Predictions of a model fitted to DFT for materials that may not exist (not first-principles results):

orthorhombic FeP2(010) on rhombohedral Ti5Al2C3(0001) / ML-r2SCAN+rVV10 (remark: this method failed a lab check) / work of separation 4.30 J/m²
I4/mmm WSi2(001) on Im-3m W(100) / ML-r2SCAN+rVV10 (remark: this method failed a lab check) / work of separation 5.97 J/m²
antiperovskite Ti3InN(100) on trigonal GeO2(01-11), lattice match 2 / ML-r2SCAN+rVV10 (remark: this method failed a lab check) / work of separation 3.40 J/m²
tetragonal Cu2CdSnS4(001) on trigonal BaZnO2(01-12) / ML-r2SCAN+rVV10 (remark: this method failed a lab check) / work of separation 0.92 J/m²
bcc Cs(100) on hexagonal LiO(11-20) / ML-r2SCAN+rVV10 (remark: this method failed a lab check) / work of separation 1.75 J/m²
cubic CaO(100) on β-TeO3(01-12) / ML-r2SCAN+rVV10 (remark: this method failed a lab check) / work of separation 1.00 J/m²
fluorite-type PrH2(111) on hexagonal InGaO3(0001) / ML-r2SCAN+rVV10 (remark: this method failed a lab check) / work of separation 2.01 J/m²
Pbcn V2C(110) on I4/mcm Ta5Si3(110) / ML-r2SCAN+rVV10 (remark: this method failed a lab check) / work of separation 5.57 J/m²
cubic TiN(100) on cubic ZrOS(110) / ML-r2SCAN+rVV10 (remark: this method failed a lab check) / work of separation 1.07 J/m²
tetragonal Ba3In2O6(001) on orthorhombic FeSe2(001) / ML-r2SCAN+rVV10 (remark: this method failed a lab check) / work of separation 0.86 J/m²
hexagonal CuS(0001) on orthorhombic Sr3GeO(010), lattice match 3 / ML-r2SCAN+rVV10 (remark: this method failed a lab check) / work of separation 1.58 J/m²
tetragonal Zr9S2(101) on hexagonal AlN(10-10) / ML-r2SCAN+rVV10 (remark: this method failed a lab check) / work of separation 2.71 J/m²
cubic FeRh(111) on orthorhombic PbCl2(100) / ML-r2SCAN+rVV10 (remark: this method failed a lab check) / work of separation 1.09 J/m²
Fm-3m Ag(111) on P-1 In4Sn3O12(001) / ML-r2SCAN+rVV10 (remark: this method failed a lab check) / work of separation 1.23 J/m²
trigonal Mg3Nb6O11(0001) on cuprite Cu2O(110) / ML-r2SCAN+rVV10 (remark: this method failed a lab check) / work of separation 2.15 J/m²
P63/mmc Ti2GaN(0001) on Fm-3m MgO(100) / ML-r2SCAN+rVV10 (remark: this method failed a lab check) / work of separation 0.95 J/m²